Crystal	Space group	Theory	Result
Rb2OsF8	Imm2	ML-r2SCAN meta-GGA	electronic contribution to the dielectric constant 2.16
Cu2SiO4	C2/c	ML-HSE06 hybrid DFT	electronic contribution to the dielectric constant 3.69
KAuTe	Pmma	ML-r2SCAN meta-GGA	ion-clamped dielectric constant (r²SCAN) 6.45
AuAlS2	Ibam	ML-HSEsol	electronic contribution to the dielectric constant 5.78
C16H15AgClN3	P-1	ML-HSE06 hybrid DFT	electronic contribution to the dielectric constant 3.06
K3SbO4	P-1	ML-HSE06 hybrid DFT	electronic contribution to the dielectric constant 2.58
SrGe7N10	Pc	ML-r2SCAN meta-GGA	ion-clamped dielectric constant (r²SCAN) 4.67
Ta3H14C29O21	Cmmm	ML-r2SCAN meta-GGA	ion-clamped dielectric constant (r²SCAN) 3.40
Sr3Nb2O8	R-3m	ML-HSE06 hybrid DFT	electronic contribution to the dielectric constant 3.29
GaAlP2	R3m	ML-r²SCAN and HSE06	electronic contribution to the dielectric constant 8.1
MnGa2S4	P-42m	ML-HSE06 hybrid DFT	electronic contribution to the dielectric constant 5.30
CuSrIrWSe6	F-43m	ML-GGA-PBEsol	electronic contribution to the dielectric constant 13.6